Surrogate-model predictions

ML-hybrid DFT (HSE06) run on monoclinic HfO2 [P21/c], Ca on Hf's site next to interstitial K finished: association energy (positive means attraction) for neutral defects = 4.6 eV
estimated hybrid DFT (HSE06) run on InGaZnO4 [P2/m], complex of a K substitutional on Zn and a W substitutional on In, ordered alloy phase finished: association energy (positive means attraction) for K_{Zn} (q = -1) + W_{In} (q = +1) ⇌ (K_{Zn}–W_{In}) (q = 0) = 0.39 eV
ML-predicted hybrid DFT (HSE06) run on 2H-WSe2, (Zn_{W}–P_{Se}) defect complex (remark: shallow levels aren't counted) finished: transition level ε(0/+) measured from the VBM = 0.04 eV
estimated hybrid DFT (HSE06) run on cuprite Cu2O, (H_{i}–Na_{Cu}) defect complex (remark: shallow levels aren't counted) finished: transition level ε(−/0) measured from the VBM = 1.5 eV
estimated hybrid DFT (HSE06) run on α-Al2O3 [R-3c], Cu on Al's site next to Re on Al's site finished: association energy (positive means attraction) for neutral defects = 4.57 eV
ML-hybrid DFT (HSE06) run on InP, (Y_{In}–Sr_{In}) defect complex finished: association energy (positive means attraction) for Sr_{In} (q = +1) + Y_{In} (q = 0) ⇌ (Sr_{In}–Y_{In}) (q = +1) = 0.05 eV
ML-predicted DFT (r2SCAN) run on 4H-SiC, migration of the Cl_{Si}–v_{Si} pair, q=0 finished: migration barrier = 4.84 eV
estimated DFT (r2SCAN) run on diamond-cubic C, Pt diffusing interstitially, q=+1 finished: migration barrier = 3.68 eV
ML-hybrid DFT (HSE06) run on ZnSe, Pd diffusing interstitially, q=+2 finished: migration barrier = 0.61 eV
ML-hybrid DFT (HSE06) run on rutile TiO2, (Mo_{Ti}–Ca_{Ti}) defect complex finished: association energy (positive means attraction) for neutral defects = 4.49 eV
ML-hybrid DFT (HSE06) run on alpha-SnO [P4/nmm, #129], (Si_{O}–C_{O}) defect complex (remark: shallow levels aren't counted) finished: transition level ε(+/4+) measured down from the CBM = 0.21 eV
estimated hybrid DFT (HSE06) run on hexagonal La2O3 [P-3m1, #164], (Li_{La}–C_{O}) defect complex finished: association energy (positive means attraction) for C_{O} (q = +4) + Li_{La} (q = -2) ⇌ (C_{O}–Li_{La}) (q = +2) = 2.88 eV
surrogate hybrid DFT (HSE06) run on β-Ga2O3 [C2/m, #12], (Mo_{Ga}–Cd_{Ga}) defect complex finished: association energy (positive means attraction) for Cd_{Ga} (q = -1) + Mo_{Ga} (q = +2) ⇌ (Cd_{Ga}–Mo_{Ga}) (q = +1) = 0.91 eV
estimated hybrid DFT (HSE06) run on Ge, (P_{Ge}–N_{Ge}) defect complex finished: association energy (positive means attraction) for neutral defects = 1.47 eV
ML-hybrid DFT (HSE06) run on rutile GeO2, (In_{Ge}–Be_{Ge}) defect complex finished: association energy (positive means attraction) for neutral defects = 1.1 eV
surrogate DFT (r2SCAN) run on tetragonal TiSrO3, F diffusing interstitially, q=-1 finished: migration barrier = 1.01 eV
estimated hybrid DFT (HSE06) run on CdTe, (Li_{i}–Re_{Cd}) defect complex finished: association energy (positive means attraction) for Re_{Cd} (q = 0) + Li_{i} (q = +1) ⇌ (Re_{Cd}–Li_{i}) (q = +1) = 0.07 eV
ML-estimated hybrid DFT (HSE06) run on MgO [Fm-3m], P on Mg's site next to interstitial K finished: association energy (positive means attraction) for neutral defects = 2.4 eV
ML-DFT (r2SCAN) run on garnet Al5Y3O12, C diffusing interstitially, q=+4 finished: migration barrier = 1.64 eV
surrogate hybrid DFT (HSE06) run on molybdenite (MoS2) [P63/mmc, #194], (Cr_{i}–C_{S}) defect complex finished: association energy (positive means attraction) for neutral defects = 2.86 eV
estimated hybrid DFT (HSE06) run on cubic In2O3, (S_{O}–Cd_{In}) defect complex (remark: shallow levels aren't counted) finished: transition level ε(−/+) measured from the VBM = 2.02 eV
surrogate hybrid DFT (HSE06) run on GaAs, (Cl_{i}–Li_{Ga}) defect complex finished: association energy (positive means attraction) for Li_{Ga} (q = -1) + Cl_{i} (q = +1) ⇌ (Li_{Ga}–Cl_{i}) (q = 0) = 1.26 eV
estimated hybrid DFT (HSE06) run on ZrSiO4 [I41/amd, #141], (Sr_{Si}–Al_{Si}) defect complex (remark: shallow levels aren't counted) finished: transition level ε(−/0) measured from the VBM = 1.28 eV
surrogate DFT (r2SCAN) run on rutile SnO2, migration of the S_{O}–v_{O} pair, q=0 finished: migration barrier = 3.08 eV
ML-predicted hybrid DFT (HSE06) run on alpha-quartz SiO2 [P3221, #154], (N_{i}–F_{i}) defect complex (remark: shallow levels aren't counted) finished: transition level ε(−/0) measured from the VBM = 4.68 eV
ML-estimated hybrid DFT (HSE06) run on tungstenite (WS2) [P63/mmc, #194], (Na_{i}–Ge_{W}) defect complex finished: association energy (positive means attraction) for Ge_{W} (q = -1) + Na_{i} (q = +1) ⇌ (Ge_{W}–Na_{i}) (q = 0) = 0.61 eV
estimated hybrid DFT (HSE06) run on CuAu-I ordered InGaAs2 [P-4m2], F on As's site next to Zr on In's site, an ordered alloy (remark: shallow levels aren't counted) finished: transition level ε(+/3+) measured from the VBM = 0.12 eV
surrogate hybrid DFT (HSE06) run on ZrHfO4 [Pc, #7], (Zr_{O}–Sc_{Hf}) defect complex, modeled as an ordered alloy (remark: shallow levels aren't counted) finished: transition level ε(3−/2−) measured from the VBM = 5.15 eV
estimated DFT (r2SCAN) run on GaN, S diffusing interstitially, q=+2 finished: migration barrier = 1.3 eV
ML-hybrid DFT (HSE06) run on monoclinic ZrO2 [P21/c, #14], (Fe_{Zr}–Ca_{Zr}) defect complex (remark: shallow levels aren't counted) finished: transition level ε(4−/3−) measured from the VBM = 3.81 eV
ML-predicted hybrid DFT (HSE06) run on β-Si3N4 [P63/m], Ag on Si's site next to Zn on Si's site finished: association energy (positive means attraction) for Ag_{Si} (q = +1) + Zn_{Si} (q = 0) ⇌ (Ag_{Si}–Zn_{Si}) (q = +1) = 0.75 eV
ML-estimated hybrid DFT (HSE06) run on AlN, (Cl_{i}–Zr_{Al}) defect complex finished: association energy (positive means attraction) for EF = Ev + Eg/2 = 0.53 eV